Within ML-r2SCAN+rVV10, amorphous Al18.5Nb9.4Hf7O65.2 (remark: a learned potential made the glass) is found to have a Young's modulus of 131 GPa. Sr(001) on V-ended VB2(0001) (aluminium diboride structure) was studied in ML-r2SCAN+rVV10 (remark: this method failed a lab check), where its work of separation equals 1.87 J/m². Sr3GeBr2 (No. 71) was studied in ML-r2SCAN meta-GGA, where its mean lattice thermal conductivity with one isotope of each element at 300 K by the Boltzmann equation in r2SCAN equals 1.31 W/(m K). a (112)-oriented Sc8MnAl2 surface (No. 71) was studied in ML-RPBE, where its adsorption energy of O by RPBE equals -3.49 eV. the crystalline PbAlC2/a-HfO2 interface was studied in ML-r2SCAN meta-GGA (remark: a learned potential made the glass), where its unrelaxed work of separation equals 1.81 J/m². Within ML-r2SCAN+rVV10, 2L-PdI2O6 (remark: this method failed a lab check) is found to have a work of separation of 0.803 J/m². Within ML-r2SCAN+rVV10, a (103)-oriented InS surface (No. 71) (from the bulk band edges) is found to have an ionization energy of 5.81 eV. Within ML-r2SCAN+rVV10 with HSE06 band edges, Pbam Bi2Al4O9 (001) covered by F-43m LiZnN (110) is found to have a valence offset (film less substrate) of 2.02 eV.